Task: estimate the ML-r2SCAN+rVV10 result for ZnGa2TeSe3 (R3).
Answer: predicted energy band gap 1.7 eV

Task: estimate the ML-r2SCAN+rVV10 result for Pt7Hf6SnS28 (R-3).
Answer: predicted energy band gap 1.2 eV

Task: estimate the ML-r²SCAN result for BaRe5N6 (P-3m1).
Answer: predicted energy band gap 0.0 eV

Task: estimate the ML-r²SCAN result for CaSn (I4_1/amd).
Answer: predicted energy band gap 0.0 eV